Estimated by a model fitted to DFT

{"compound": "film of cubic Au(111) on cubic K2Pt(111)", "method": "ML-estimated r2SCAN+rVV10", "remark": "this method failed a lab check: work of separation", "work of separation [J/m²]": 0.74}
{"compound": "film of cubic CuI(100) on cubic SrSe(100)", "method": "ML-estimated r2SCAN+rVV10", "work of separation [J/m²]": 0.54}